- ZrGa on top of AlP(110): ML-r2SCAN interface energy E$_{int}$ 0.26 J/m^2
- Hf$_{2}$Ga on top of Ga$_{2}$AsP(110): ML-r2SCAN interface energy E$_{int}$ 0.27 J/m^2
- ErAu$_{2}$ on top of ZnO(0001): ML-r2SCAN interface energy E$_{int}$ -2.16 J/m^2
- ZrIr2 on InP(001): ML-r2SCAN interface energy E$_{int}$ 0.40 J/m^2
- ZrPt$_{3}$ on top of GaN(000-1): ML-r2SCAN interface energy E$_{int}$ 1.37 J/m^2
- Cr on top of InAlAs$_{2}$(001): ML-r2SCAN interface energy E$_{int}$ 1.58 J/m^2
- NbPt$_{2}$ on top of Si(110), with Ir segregation: ML-r2SCAN interface energy E$_{int}$ -0.20 J/m^2
- ScGa$_{2}$ on top of CdS(000-1): ML-r2SCAN interface energy E$_{int}$ -0.59 J/m^2
- Gd on 6H-SiC(000-1): ML-r2SCAN interface energy E$_{int}$ 0.73 J/m^2
- YZn12 on c-BN(110): ML-r2SCAN interface energy E$_{int}$ 3.45 J/m^2
- ScAl3 on ZnS(001): ML-r2SCAN interface energy E$_{int}$ -0.03 J/m^2
- ScPd on top of Si(100), with Be segregation: ML-r2SCAN interface energy E$_{int}$ 0.37 J/m^2
- HfIr$_{3}$ on top of Ga$_{2}$AsSb(110): ML-r2SCAN interface energy E$_{int}$ 0.74 J/m^2
- LaGe on top of Ge(111): ML-r2SCAN interface energy E$_{int}$ 0.39 J/m^2
- NbS on top of 3C-SiC(110): ML-r2SCAN interface energy E$_{int}$ 1.83 J/m^2
- ZrIr$_{3}$ on top of Ga$_{2}$AsSb(001): ML-r2SCAN interface energy E$_{int}$ 0.65 J/m^2